Estimates for ideal, clean interfaces

cubic LuMg(100) grown on tetragonal YSi2(001) was studied in ML-r2SCAN+rVV10, where its work of separation equals 3.16 J/m2.

Within ML-r2SCAN+rVV10, trigonal HfTe2(0001) grown on trigonal La2O2Se(0001) (remark: this method failed a lab check: work of separation) is found to have a work of separation of 0.51 J/m2.

Within ML-r2SCAN+rVV10, I-43d Cu15Si4(100) on Fm-3m HfC(100) is found to have a work of separation of 2.46 J/m2.

Within ML-r2SCAN+rVV10, Pm-3m SmRh(100) on Pm-3m VIr3(100) is found to have a work of separation of 5.14 J/m2.

Within ML-r2SCAN+rVV10, I4/mcm Ir3Si(110) on P6/mmm YGa2(0001) is found to have a work of separation of 4.64 J/m2.

hexagonal YB2(10-10) grown on rhombohedral Y6WO12(11-20) was studied in ML-r2SCAN+rVV10 (remark: this method failed a lab check: work of separation), where its work of separation equals 2.02 J/m2.

Within ML-r2SCAN+rVV10, orthorhombic CoB(210) grown on cubic Pd3Sn(100) is found to have a work of separation of 3.92 J/m2.

Pnma Nb2C(100) on P-6m2 ZrTe(11-20) was studied in ML-r2SCAN+rVV10, where its work of separation equals 2.46 J/m2.